# Surrogate-model predictions for known or invented materials (not calculations)

ML-HSE06+SOC run on In0.625Al0.0625Ga0.3125As/In0.625Al0.375As interface, (110) orientation, at the in-plane lattice constant of GaSb (remark: this method failed a lab check) finished: conduction band offset of the second layer with respect to the first layer = 0.36 eV